Estimated by a model fitted to DFT

Formula, Space group, System, Functional, Result
diamond cubic Si, Fd-3m, Pd on Si's site next to interstitial Cl, ML-estimated hybrid DFT (HSE06), E_bind (isolated defects minus complex) for (Pd_Si–Clᵢ)⁻ from Pd_Si⁻ + Clᵢ⁰ 1.34 eV
corundum (Al₂O₃), -, Se-on-O substitution adjacent to a Re-on-Al substitution, estimated hybrid DFT (HSE06), E_bind (isolated defects minus complex) for neutral pair from neutral constituents 0.66 eV
Si2N2O, Cmc21, Mg on Si's site next to interstitial Na, ML-hybrid DFT (HSE06), E_bind (isolated defects minus complex) for (Mg_Si–Naᵢ)⁰ from Mg_Si⁻ + Naᵢ⁺ 1.39 eV
β-Ga₂O₃, -, Ti-on-Ga substitution adjacent to an As-on-O substitution, ML-estimated hybrid DFT (HSE06), E_bind (isolated defects minus complex) for neutral pair from neutral constituents 1.46 eV
indium gallium zinc oxide InGaZnO₄, P2/m, "missing O atom adjacent to an Ag-on-Ga substitution, ordered alloy", ML-predicted hybrid DFT (HSE06), E_bind (isolated defects minus complex) for EF at the CBM 1.28 eV
monoclinic ZrO2, P21/c, W on Zr's site next to interstitial C, ML-estimated hybrid DFT (HSE06), E_bind (isolated defects minus complex) for neutral pair from neutral constituents 1.7 eV
bixbyite In₂O₃, Ia3̄, In interstitial adjacent to a Be interstitial, ML-hybrid DFT (HSE06), E_bind (isolated defects minus complex) for neutral pair from neutral constituents 0.01 eV
ordered Hf₀.₅Zr₀.₅O₂, Pc, "Li-on-Hf substitution adjacent to a Be-on-Hf substitution, ordered alloy", surrogate hybrid DFT (HSE06), E_bind (isolated defects minus complex) for neutral pair from neutral constituents 1.75 eV
α-quartz SiO2, P3221, Ag on Si's site next to Zn on Si's site, ML-hybrid DFT (HSE06), E_bind (isolated defects minus complex) for EF at the VBM 1.32 eV
bromellite (BeO), -, In-on-Be substitution adjacent to a B-on-Be substitution, estimated hybrid DFT (HSE06), E_bind (isolated defects minus complex) for (B_Be–In_Be)²⁻ from B_Be⁻ + In_Be⁻ 1.56 eV
h-BN, P6₃/mmc, Cr interstitial adjacent to a missing N atom, ML-hybrid DFT (HSE06), E_bind (isolated defects minus complex) for (V_N–Crᵢ)⁰ from V_N⁰ + Crᵢ⁰ 4.11 eV
2H-MoS₂, P6₃/mmc, O interstitial adjacent to a F-on-S substitution, ML-predicted hybrid DFT (HSE06), E_bind (isolated defects minus complex) for neutral pair from neutral constituents 0.51 eV